Machine-learning estimates, not calculations

pyrite CuS$_2$(100)/face-centered cubic Pt(111) by ML-estimated r2SCAN+rVV10 => work of separation 1.97 J/m²